Machine-learning estimates, not calculations

Within ML-predicted HSE06, a Mn atom at an interstitial site beside a Co_i interstitial in diamond cubic Si is found to have a pair binding energy for a Fermi level at mid-gap of 0.08 eV.
Within ML-HSE06, Be at an Al site next to Sr on the Al site in α-Al2O3 (R-3c) is found to have a pair binding energy for a Fermi level at the conduction band's bottom of -0.09 eV.